Output of a DFT surrogate.

Crystal; Symmetry; Case; Functional; Remark; Result
Fr2Pt3O8; C2/m; -; ML-r²SCAN; -; shear modulus of elasticity 23.6 GPa
Pm-3m KMgF3(110) on I4/mmm Ca4P2O(001), fit 2; -; -; ML-r2SCAN+rVV10; this method failed a lab check; ideal work of separation (W_sep) 0.60 J/m^2
DyW₃ClO₁₀; #12; -; ML-r²SCAN; -; bulk modulus B 62 GPa
CdTe–AlSb heterointerface (substrate: GaSb(001)); -; -; ML-HSE06 + spin-orbit coupling; this method failed a lab check; valence band offset of CdTe with respect to AlSb -0.19 eV
AlAs–Hg₀.₁₈₇₅Zn₀.₁₈₇₅Mg₀.₆₂₅S₀.₆₂₅Se₀.₃₇₅ heterointerface (substrate: Si(001)); -; -; ML-HSE06 + spin-orbit coupling; this method failed a lab check; valence band offset of AlAs with respect to Hg₀.₁₈₇₅Zn₀.₁₈₇₅Mg₀.₆₂₅S₀.₆₂₅Se₀.₃₇₅ 1.11 eV
La₀.₈₁H₀.₁₉ glass (2.201 g/cc); -; -; ML-r2SCAN+rVV10; a learned potential made the glass; ΔE_f -0.11 eV/atom
Li18CaBa2Hf6Zr6N24; C2/m; neutral N vacancy, N-rich; ML-r²SCAN; -; formation enthalpy 3.75 eV
Te₀.₆₅Nb₀.₃Ga₀.₀₅O₂.₁₂ glass; -; -; ML-r2SCAN with HSE06's shift; "a learned potential made the glass; this method failed a lab check"; predicted Tauc-plot optical bandgap 3.63 eV